Surrogate-model predictions

According to ML-r2SCAN+rVV10, Fm3̄m Pd(110) grown on Im3̄m Mo(111) has a separation work of 5.2 J/m^2. According to ML-r2SCAN+rVV10, I4/mmm Gd₂BiO₂(101) grown on Pnma BaCu₂S₂(101) (remark: this method failed a lab check: work of separation) has a separation work of 1.5 J/m^2. According to ML-r2SCAN+rVV10, P4mm PbTiO₃(100) grown on P3₁21 Se(101̄0) has a separation work of 0.4 J/m^2. According to ML-r2SCAN+rVV10, P6̄m2 WN(0001) grown on Pm3̄n Nb₃Sn(110) has a separation work of 5.9 J/m^2. According to ML-r2SCAN+rVV10, P6̄m2 ZrTe(101̄0) grown on Pnma Ir₃Si₄(100) has a separation work of 1.1 J/m^2. According to ML-r2SCAN+rVV10, Cmcm TaB(001) on R-3m Ti8C5(01-12) has a separation work of 4.2 J/m^2. According to ML-r2SCAN+rVV10, I-43d Bi4Ge3O12(110) on Fd-3m Ge(111) has a separation work of 1.4 J/m^2. According to ML-r2SCAN+rVV10, F-43m GaSb(110) on F-43m LiAlSi(110) has a separation work of 1.7 J/m^2. At the ML-r2SCAN+rVV10 level, P6₃/mmc WS₂(0001) grown on R3̄m Ca₂Pt₃O₈(0001) shows a separation work of 0.5 J/m^2. At the ML-r2SCAN+rVV10 level, P6₃/mmc Co(0001) grown on P6/mmm LaCu₂(101̄1) shows a separation work of 3.1 J/m^2. At the ML-r2SCAN+rVV10 level, the ζ-Fe2N-type V₂C(111)–Li(110) interface (remark: this method has passed no lab check, and failed one on pairs that react) shows an ideal work of separation (W_sep) of 2.2 J/m^2. At the ML-r2SCAN+rVV10 level, P6₃/mmc C(0001) grown on P6₃/mmc Mg(101̄1) shows a separation work of 0.4 J/m^2. At the ML-r2SCAN+rVV10 level, Pnma CoB(001) grown on Pm3̄m MgAg(110) shows a separation work of 2.9 J/m^2. According to ML-r2SCAN+rVV10, Fm3̄m Th(100) grown on Pnnm Zr₂Se(110) has a separation work of 2.6 J/m^2. At the ML-r2SCAN+rVV10 level, C2/m Ni₃Sn₄(201̄) grown on P6₃/mmc MnTe(0001) (remark: this method failed a lab check: work of separation) shows a separation work of 1.3 J/m^2. At the ML-r2SCAN+rVV10 level, the Mo-terminated cubic perovskite-type SrMoO₃(001)–Na(110) interface (remark: this method has passed no lab check, and failed one on pairs that react) shows an ideal work of separation (W_sep) of 0.9 J/m^2. At the ML-r2SCAN+rVV10 level, Fm-3m SrTe(100) on Fm-3m KCl(110) shows a separation work of 0.3 J/m^2. At the ML-r2SCAN+rVV10 level, the rock salt-type BaO(001)–Bi(0001) interface (remark: this method failed a lab check: a work of adhesion's change between two substrates) shows an ideal work of separation (W_sep) of 0.4 J/m^2. According to ML-r2SCAN+rVV10, P6/mmm FeSn(20-21) on Im-3m W(110) has a separation work of 3.4 J/m^2. At the ML-r2SCAN+rVV10 level, P4132 Nb3Al2C(100) on Fd-3m TiW(100) [bcc (100)] shows a separation work of 5.2 J/m^2. At the ML-r2SCAN+rVV10 level, P6/mmm BaAg₅(112̄1) grown on R3̄c Ti₂O₃(112̄0) shows a separation work of 0.9 J/m^2. At the ML-r2SCAN+rVV10 level, Pm3̄m ThRh₃(100) grown on R3̄m Sr₂NI(0001) (remark: this method failed a lab check: work of separation) shows a separation work of 1.2 J/m^2. At the ML-r2SCAN+rVV10 level, Fd-3m LiGa(110) on Fm-3m TaC(100) shows a separation work of 1.3 J/m^2. At the ML-r2SCAN+rVV10 level, Pm3̄n V₃Sn(110) grown on Amm2 BaTiO₃(010) (remark: this method failed a lab check: work of separation) shows a separation work of 2.5 J/m^2. According to ML-r2SCAN+rVV10, P3̄m1 TiS₂(0001) grown on Fm3̄m SrS(100) has a separation work of 0.4 J/m^2. According to ML-r2SCAN+rVV10, Cmcm ZrSi2(001) on Fm-3m LaN(100) (remark: this method failed a lab check: work of separation) has a separation work of 1.6 J/m^2. At the ML-r2SCAN+rVV10 level, Pm3̄m YbIn(110) grown on P6₃/mmc Re(101̄1) shows a separation work of 3.2 J/m^2. At the ML-r2SCAN+rVV10 level, I4/mcm Nb₅Ge₃(101) grown on Pm3̄m BaMoO₃(111) shows a separation work of 3.4 J/m^2. According to ML-r2SCAN+rVV10, Cmce Ga(100) grown on Fd3̄m YRh₂(111) has a separation work of 3.3 J/m^2. At the ML-r2SCAN+rVV10 level, the FeB-type TiSi(210)–Re(0001) interface (remark: this method has passed no lab check, and failed one on pairs that react) shows an ideal work of separation (W_sep) of 4.2 J/m^2. At the ML-r2SCAN+rVV10 level, I4/mcm Ni2B(101) on P63/mmc Co(10-10) shows a separation work of 4.1 J/m^2. According to ML-r2SCAN+rVV10, P6₃/m Nb₃Te₄(101̄0) grown on R3̄c Ni₃C(112̄3) has a separation work of 2 J/m^2.